Machine-learning estimates, not calculations

{"compound": "low quartz (SiO2)", "system": "substitutional P on the Si site next to a Fe interstitial defect (P_Si–Fe_i)", "method": "ML-estimated DFT-HSE06", "binding energy Eb (EF at the VBM, positive means attraction) [eV]": -2.21}